# Properties predicted by machine learning for real and hypothetical materials (not simulated directly)

Q: What does ML-DFT (r2SCAN) give for the amorphous SiO₂/Sr₃Nb interface (remark: a learned potential made the glass)?
A: The unrelaxed work of separation is 2.99 J/m².

Task: estimate the ML-r2SCAN+rVV10 result for a neutral O vacancy in HfO₃ (P2₁/m) (O-rich conditions).
Answer: formation energy 0.58 eV